Throughout this document, values are a machine-learned model's estimates of what the named functional would produce, not calculations or measurements. Some random noise has been added.

In ML-predicted HSE06, the pair binding energy associated with the nearest-neighbour configuration of F substituting for O and B at a site normally held by Hf in HfSiO4 (I41/amd) (remark: all defects neutral) is about 6.4 eV.
We consider the Sb_Si substitutional defect directly beside Na on the Si sublattice in SiGe, ordered as zinc blende (the real alloy is random) (remark: all defects neutral), for which the ML-predicted HSE06 defect-pair binding energy is about 1.3 eV.
For the Ni_i defect and one Pt atom in an interstitial position side by side in Si (Fd-3m) (remark: all defects neutral), the pair binding energy expected from ML-predicted HSE06 is 1.38 eV.
This section concerns Cu(001) in contact with N-ended tungsten carbide-type TaN(10-12) across an interface containing an amount of B equivalent to 1/2 ML (remark: not checked against measurements), whose work of separation in ML-predicted r2SCAN is 2.01 J/m².
The ML-predicted HSE06 number for the neutral binding energy (referenced to the two isolated neutral defects, positive if pairing is favoured) of a defect pair in monolayer MoTe2 with the Si-on-Mo substitution next to one Au atom in place of a host Te atom is 1.43 eV.
Turning to one Al atom in an interstitial position paired with interstitial Hf at nearest-neighbour distance in wurtzite GaN, the ML-predicted HSE06 complex binding energy (sum of the two neutral formation energies minus that of the neutral pair) amounts to 0.15 eV.
The pair stabilization energy (energy saved by combining two neutral defects into a neutral complex) that ML-predicted HSE06 assigns to the Co-on-Ge substitution immediately neighbouring a single O atom replacing Si in SiGe is 2.0 eV.
For P on the Ge sublattice located at the Ge(110)/TiSi boundary (remark: an idealized interface), the interfacial segregation energy expected from ML-predicted r2SCAN is -2.1 eV.
Q: What is the ML-predicted HSE06 pair binding strength (energy by which the neutral pair lies below its separate neutral constituents) for one S atom in place of a host O atom in the first coordination shell of an extra Mo atom between lattice sites in monoclinic HfO2? A: about 0.5 eV.
The binding energy (separated minus paired, all defects neutral) obtained with ML-predicted HSE06 for a defect pair in Ga2O3 (C2/m) with H substituting for O next to an interstitial Pt atom is about 4.2 eV.
The value we adopt for the ML-predicted HSE06 cluster binding energy (isolated neutral vacancy and dopants minus the neutral cluster) of a vacancy whose nearest neighbours include one Be and two P in Si is 5.2 eV.
Question: For the vanadium interstitial where HfSi meets SiGe(110) (remark: an idealized interface), what is the segregation energy (best interface site versus semiconductor bulk, negative values favour pile-up) in ML-predicted r2SCAN? Answer: about -2.8 eV.
Turning to the nearest-neighbour pair of Hf occupying one Si site and interstitial Mo in silicon, the ML-predicted HSE06 pair binding energy (energy of the isolated neutral defects minus that of the neutral pair) amounts to 1.6 eV.
ML-predicted HSE06 pair binding strength (energy by which the neutral pair lies below its separate neutral constituents) for the nearest-neighbour configuration of C substituting for P and a single H atom replacing P in InP (F-43m): about 0.9 eV.
Note that the ML-predicted HSE06 neutral-state binding energy for a pair of adjacent defects in SiGe comprising one Mn atom in an interstitial position and the Ta-on-Si substitution is 1.0 eV.
